CaAs2O4 in P21/c / ML-r2SCAN meta-GGA / ⟨ħω_LO⟩ 56.8 meV
Y8BiSe3S4 in R-3m / ML-r2SCAN meta-GGA / energy of the lowest plasmon mode 16.9 eV